Machine-learning estimates, not calculations

According to ML-predicted r2SCAN+rVV10, Fm-3m BaF2(110) on P21/c Ba2TiO4(10-1) has an ideal work of separation of 0.83 J m⁻². According to ML-predicted r2SCAN+rVV10, the cubic MgAu(111)/tetragonal CoPt(100) interface has an ideal work of separation of 3.01 J m⁻². According to ML-predicted r2SCAN+rVV10, the cubic SrMg(100)/monoclinic MoO<sub>2</sub>(010) interface has an ideal work of separation of 2.37 J m⁻². According to ML-predicted r2SCAN+rVV10, the hexagonal MoN(11-20)/trigonal Ti<sub>2</sub>O(10-10) interface has an ideal work of separation of 5.34 J m⁻².